Estimates, from a fitted model

# ML-estimated lattice constant a [ångströms]; ML-estimated bulk modulus [GPa]; ML-estimated thermal conductivity k [W/(m K)]
CrNdOP (P4/nmm, #129) | 3.92 95 3.92
Cd2H2O12S3 (P213, #198) | 8.6 39.4 1.60
CrCsO8W2 (P-3, #147) | 6.7 45.9 1.98
Ir2O6PrSr (P4/mmm) | 4.77 174 2.76
La0.41MnPb0.59O3 (R-3c, #167) | 5.36 141 6.7
Ca4MgNi (F-43m) | 11.1 29.0 24.2
Dy0.1Er0.9Al20V2 (Fd-3m, #227) | 14.8 98 13.5
Mg1.46Cr1.54O4 (Fd-3m, #227) | 7.9 182 7.3
Cl6F8N2Pt (Fm-3m, #225) | 9.9 10.3 1.17
ReSi2Ti2 (P4/mbm, #127) | 7.1 189 11.6
Cl12LuRb4Sb (Fm-3m, #225) | 10.5 12.8 0.56
CuI2 (P-3m1, #164) | 4.69 17.2 1.55
MgO4Sm2 (Fd-3m, #227) | 7.5 137 3.19
CaO6TeZn2 (Fm-3m, #225) | 7.2 138 2.83
CdK2NiO8V2 (P-3m1, #164) | 6.5 64 1.83
Cr3GeTa (P-421m) | 5.92 184 6.3
Ag0.9Sn0.1 (P63/mmc) | 8.2 93 77
DyO12Sr3Ta3 (R-3m, #166) | 6.6 135 1.25
Zn0.61Mn0.45Fe1.8236Cu0.1164O4 (Fd-3m) | 8.8 171 5.8
BaF2O6S2Sn2 (R-3m, #166) | 6.4 30.6 1.33
GdB0.65Ru3C0.35 (Pm-3m, #221) | 5.30 197 10.9
F6MgRb2 (Fm-3m, #225) | 7.0 26.6 1.95
In12NdRu4 (Im-3, #204) | 8.5 91 7.1
Br0.2Kr0.8 (Fm-3m, #225) | 6.8 5.9 2.00
Sb2Te2.7Se0.3 (R-3m, #166) | 4.22 38.3 1.05
La5Sb3Br (P63/mcm) | 10.0 61 1.91
Fe0.33VSe1.5S0.5 (P-3m1) | 5.28 65 2.20
Sc3MgO (Pm-3m) | 4.37 90 22.0
Li0.75Ag0.25TbSe2 (I-42d, #122) | 8.6 53 0.96
Sc6SO12 (R-3) | 9.3 168 4.78
Al2Gd3 (I4/mcm, #140) | 8.9 55 4.84
YbP0.94As0.06 (Fm-3m, #225) | 6.3 98 3.22